Estimates, from a fitted model

For each compound: ML-estimated volume per atom [Å³]; ML-estimated θ_D [K]; ML-estimated thermal conductivity [W/(m K)]; ML-estimated formation enthalpy [eV/atom]; ML-estimated bulk modulus [GPa]
Ni₂MnMoO₆: 10.66 453 3.28 -1.76 146
GdSb₆Ru₆ (space group Immm): 19.10 297 6.3 -0.38 144
Au₄SN₂O₂: 17.29 140 2.04 0.04 40.5
Na₂Te₃W₃O₁₆: 13.86 294 1.45 -1.80 52
CsDy₂Ag₃S₅: 23.8 224 0.62 -1.36 53
GdCu₃B₂: 12.60 389 20.6 -0.28 134
C₄(Sb₂S)₃: 22.9 180 2.97 0.29 20.2
CoIr₀.₉₅Re₀.₀₅F₆: 12.61 253 2.49 -1.84 28.0
ScSr₃Ru₂O₉: 12.58 441 2.54 -2.55 159
Zr₄Bi₂O₁₁: 13.25 421 2.51 -2.97 136
CaSr₂OsO₆: 13.64 397 2.58 -2.52 138
Ba₂YGaCoSe₆: 26.7 218 0.76 -1.57 45.3
Dy3Sm3Ga2Ge: 26.6 230 2.04 -0.64 60
Cr₂GeN₂O₈: 12.66 410 2.80 -1.37 53
LuH₂BrO₂: 12.57 289 1.81 -2.17 57
TlCeS₂ (space group R-3m): 27.9 200 1.18 -1.70 43.0
AsMoOF₉: 14.95 205 1.10 -2.28 12.0
NaH₇Zr₄O₂: 10.20 455 12.8 -1.19 88
Cs₂NbKS₄: 33.9 154 0.78 -1.43 17.0
Pr₃Sn₁₃Ru₄: 22.8 244 6.5 -0.49 90
SrNdCuS₄: 21.9 286 1.16 -1.69 59
Re2.8Os0.2O: 13.01 363 15.6 -0.37 366
C₈I₅ClF₂N₃O: 21.5 139 1.28 -0.02 9.5
Rb4SrP2S8: 28.4 198 0.66 -1.30 19.8